Surrogate-model predictions

bixbyite In2O3, nearest-neighbour pair of the Y_In substitutional defect and the Cu_i defect; ML-HSE06 (remark: shallow levels aren't counted); +3/+2 level relative to the VBM 0.27 eV
diamond cubic silicon in Fd-3m, O at a substitutional site complexed with a vanadium interstitial defect; ML-HSE06 hybrid DFT (remark: shallow levels aren't counted); (+/0) defect level above the top of the valence band 0.81 eV